Machine-learning estimates for possibly hypothetical materials

ML-r²SCAN+rVV10 run on Ba2Ca2SbAsO (I4mm) finished: effective hole mass = 0.316 m₀
ML-r2SCAN meta-GGA run on ZrSi/H-terminated diamond(110) stack finished: interfacial energy per unit area (γ_int) = 1.09 J/m²
ML-r²SCAN+rVV10 run on Rb₂MoS₄ (Pnma, no. 62), (101) surface finished: γ_surf = 0.28 J/m²
ML-r2SCAN meta-GGA run on a-SiO₂/(Cs,Ba)Ox/a-HfO₂ (Cs:Ba = 75:25 in the interlayer) (remark: a learned potential made the glass; this method failed a lab check; the HfO2 is largely crystalline) finished: shift in threshold voltage = -2.076 V
ML-r²SCAN+rVV10 run on C₂HCsN₈ (Pc, no. 7) finished: effective hole mass = 16.1 m₀
ML-r²SCAN with HSE06 band edges run on Sr₃MoN₄ (Pmn2₁, no. 31), Mo(N) center (remark: further charges may be stable) finished: (1+/0) charge transition level above the VBM = 2.21 eV
ML-HSE06 hybrid DFT run on Sc12Ta3NbO28 (Amm2) finished: high-frequency dielectric constant = 4.37
ML-r2SCAN meta-GGA run on crystalline NiMoC₂ gate on a-SiO₂ (remark: a learned potential made the glass; this method failed a lab check) finished: effective work function of the metal on the dielectric = 4.33 eV
ML-r2SCAN meta-GGA run on MgHf₂Rh₄Sn (R3̄m, no. 166) finished: predicted electronic band gap = 0.00 eV
ML-r2SCAN meta-GGA run on crystalline Sb₃ScN₄ gate on a-Al₂O₃ (remark: a learned potential made the glass; this method failed a lab check) finished: effective work function of the metal on the dielectric = 4.07 eV
ML-r²SCAN+U+rVV10 run on FeVSnO₆ (P2, no. 3) finished: ΔEf = -1.99 eV atom⁻¹
ML-DD-RSH-CAM run on BaIn₂O₄ (P2₁/m, no. 11), La(Ba) center (remark: further charges may be stable) finished: (1+/0) charge transition level above the VBM = 5.02 eV
an ML model of a dielectric-dependent hybrid with spin–orbit coupling run on Ba₀.₅Pb₀.₅Hf₀.₇₅Ti₀.₂₅O₃/AgTa₀.₂₅Nb₀.₇₅O₃ heterojunction, strained to PbHf₀.₇₅Ti₀.₂₅O₃ (001) (remark: this method failed a lab check) finished: electron barrier from the first layer into the second layer = -1.18 eV
ML-r²SCAN+rVV10 with HSE06 band edges run on Al(001) in contact with Li₃PO₄(010) finished: Schottky barrier Φn = 3.69 eV
ML-r²SCAN+rVV10 run on Co(0001) in contact with Mg-terminated MgB₂(0001) (remark: this method failed a lab check) finished: separation work = 3.25 J/m²
ML-r2SCAN meta-GGA run on Rh₃Sn gate on a-HfSiO₄ (remark: a learned potential made the glass) finished: unrelaxed work of separation = 0.56 J/m²